Surrogate-model predictions

Task: estimate the ML-estimated r2SCAN+rVV10 result for the Ar(100)/Sr3SiO(010) interface.
Answer: ideal work of separation (W_sep) 0.1 J/m2

Task: estimate the ML-estimated r2SCAN+rVV10 result for the MnAl(001)/SrAg5(0001) interface.
Answer: ideal work of separation (W_sep) 2.2 J/m2